Estimated by a model fitted to DFT

Q: What does estimated HSE06 give for the Ca_Al-Fe_Al complex in wurtzite AlN?
A: The energy lowering upon pairing, Ca_Al(-1) + Fe_Al(0) → Ca_Al–Fe_Al(-1) is 0.16 eV.

Task: estimate the ML-predicted HSE06 result for a Mn interstitial beside N in place of one O atom in polar orthorhombic HfO2 (remark: shallow levels aren't counted).
Answer: +7/+4 ionization level above the VBM 0.76 eV

Task: estimate the estimated HSE06 result for the Ca_In-Y_In pair in cubic In2O3.
Answer: binding energy with pair and constituents neutral 0.09 eV

Q: What does ML-predicted HSE06 give for a complex of Ga in place of one O atom and substitutional N on the O sublattice in α-quartz SiO2 (remark: shallow levels aren't counted)?
A: The position of the +4/+3 level above the VBM is 0.06 eV.

Task: estimate the surrogate HSE06 result for La on the Zr site next to Sc replacing a Hf atom in HfZrO4 (Pc) (an ordered alloy) (remark: shallow levels aren't counted).
Answer: transition level above valence band (+2/+1) 0.46 eV

Q: What does ML-predicted HSE06 give for Hf on Ga's site next to Zn on Ga's site in hexagonal GaN?
A: The neutral binding energy is 3.43 eV.

Task: estimate the ML-estimated HSE06 result for Cl migration by the interstitial mechanism in MoS2 (P63/mmc) (bulk 2H, charge -1).
Answer: migration energy 1.01 eV

Q: What does ML-HSE06 give for the Ta interstitial in the +3 charge state in Cu2O (Pn-3m) (cuprite)?
A: The rate-limiting migration barrier is 0.97 eV.

Q: What does surrogate HSE06 give for the Cu_C-H_i pair in 3C-SiC (remark: shallow levels aren't counted)?
A: The energy of the -1/-2 transition above the valence band top is 2.04 eV.

Q: What does estimated HSE06 give for Au on Si's site next to O on Si's site in silicon (remark: shallow levels aren't counted)?
A: The transition level above valence band (0/-1) is 0.79 eV.

Task: estimate the estimated HSE06 result for the Ga_Al-Na_Al pair in θ-Al2O3.
Answer: fixed-charge binding energy (q = 0) 0.01 eV

Q: What does surrogate HSE06 give for a complex of Al substituting for Zn and Sn in place of one Zn atom in zinc-blende ZnSe?
A: The binding energy (positive if they attract) (between neutral defects) is 0.21 eV.

Task: estimate the surrogate HSE06 result for the W_Ga-K_i pair in zinc-blende GaAs (remark: shallow levels aren't counted).
Answer: depth of the +2/+1 level below the CBM 0.65 eV

Q: What does ML-estimated HSE06 give for the nearest-neighbour configuration of Ge substituting for Ga and W occupying one Ga site in β-Ga2O3?
A: The binding energy of the pair in charge state +3 is -0.7 eV.

Task: estimate the ML-estimated HSE06 result for a complex of Be on the Hf site and Si in place of one Hf atom in hafnon, HfSiO4 (remark: shallow levels aren't counted).
Answer: transition level below conduction band (+2/+1) 6.92 eV

Task: estimate the surrogate HSE06 result for Cr(i) in the -1 charge state in SiGe, ordered as zinc blende (the real alloy is random).
Answer: diffusion barrier 0.79 eV